Machine-learning estimates, not calculations

ML-estimated r2SCAN+rVV10 gives Cr3Si(100) deposited on Sb(0001) a work of separation of 2.04 J/m².
ML-estimated r2SCAN+rVV10 gives Cu3Al(100) deposited on CdCl2(0001) (remark: this method failed a lab check: work of separation) a work of separation of 0.23 J/m².